Hf5Si3 on AlN(10-10) | ML-r2SCAN with HSE06 band edges (remark: this method failed a lab check) | hole barrier height 3.2 eV